- TaZn (space group Pmna, no. 53): ML-r2SCAN meta-GGA cohesive energy 4.79 eV/atom
- Pt2ScInTe5 (space group C2/m, no. 12): ML-r2SCAN+rVV10 cohesive energy 4.17 eV/atom
- Ir2MnRu3 (space group P6_3/mmc, no. 194): ML-r2SCAN meta-GGA cohesive energy 6.15 eV/atom
- MoInB (space group Cmcm, no. 63): ML-r2SCAN+rVV10 cohesive energy 5.16 eV/atom
- Al4In2Sn6O15 (space group R-3m, no. 166): ML-r2SCAN+rVV10 cohesive energy 5.25 eV/atom
- Zr4Ir7Sn6 (space group Im-3m): ML-r2SCAN meta-GGA cohesive energy 6.04 eV/atom
- Ti2Bi8O7 (space group P4/mmm, no. 123): ML-r2SCAN meta-GGA cohesive energy 4.28 eV/atom
- Pr10S3N4Cl12 (space group I-4, no. 82): ML-r2SCAN meta-GGA cohesive energy 5.34 eV/atom
- magnesium titanate (space group P2_1/m, no. 11): ML-r2SCAN meta-GGA cohesive energy 6.18 eV/atom
- Ga3PdSi4 (space group R3, no. 146): ML-r2SCAN meta-GGA cohesive energy 3.90 eV/atom
- AuGe3 (space group I-42m, no. 121): ML-r2SCAN meta-GGA cohesive energy 3.56 eV/atom
- GdCu4Hg (space group P4/mmm, no. 123): ML-r2SCAN meta-GGA cohesive energy 3.46 eV/atom